Crystal	Space group	Functional	States at Fermi level with spin-orbit coupling [per eV per atom]
La<sub>12</sub>Sb<sub>6</sub>As<sub>3</sub>PN<sub>2</sub>	#148	ML-r²SCAN	0.092